Nominal ML-estimated Debye temperature Θ_D of ZrTa: 171 K
Nominal ML-estimated Debye temperature Θ_D of Cu$_{0.1}$Ag$_{1.89}$Se: 113 K
Nominal ML-estimated Debye temperature Θ_D of MgNi$_2$P$_2$ (No. 71): 365 K
Nominal ML-estimated Debye temperature Θ_D of VGaB: 727 K